formula  space group  method  rigidity modulus [GPa]
ordered MnI₁.₅Cl₀.₅  Fddd, No. 70  ML-r2SCAN+U+rVV10  11
BaPd₂Si₂  I4/mmm, No. 139  ML-r2SCAN  30
Gd₈ScB₇O₂₄  P-1, No. 2  ML-r2SCAN  70
Cd2ZnGa3As3Se3  Pmm2  ML-r2SCAN  29
Bi₂AuS₂  P2₁/m, No. 11  ML-r2SCAN+rVV10  12
Ta₁₅Co₁₂NiP₁₃  Pmmm, No. 47  ML-r2SCAN  137
Na4TiSiO6  R3m  ML-r2SCAN  44
Li₂InAlSe₄  I-4, No. 82  ML-r2SCAN+rVV10  17